According to ML-DFT (r2SCAN), barium molybdate (#88) has a r2SCAN high-frequency relative permittivity of 3.38.